Estimates, from a fitted model

# ML-estimated shear modulus [gigapascals]
SmEu3InSnS7: 28.1
Cu2In0.05Ge0.95Se3: 22.0
TaCuRu2: 108
In3Se: 15.3
YCu0.8P3.2Al8: 46.8
Al2.776Pt5.149Ti0.0648V0.0072: 74
Ta0.7O0.3: 120
Na2Sr2NbF11: 23.6
ZrAs2H6O10: 22.1
InTa2NO5: 96
V11Pt: 66
Y0.9Ca0.1CrO3: 108
Dy3Tl2Cd2Br15: 8.3
BeZrF6: 40.0
Mn3W: 99
GaPtNi: 58
Sr0.98Ca0.02TiO3: 109
LaBiO3: 34.3
ZnGeO3: 64
cubic BaZn3Ti4O12 [Im-3]: 85
Mn3AlBN: 104
SrLa2Sc3P3O16: 58
Pr3CO3F7: 35.6
hexagonal Al2Sn [P6_3/mmc]: 23.3